RuV$_2$B$_4$ in Immm, No. 71; ML-DFT-r2SCAN; K$_0$ 307 GPa
Zr$_3$TaMn$_5$Ni$_{18}$Pd$_8$ in P1, No. 1; ML-DFT-r2SCAN; K$_0$ 181 GPa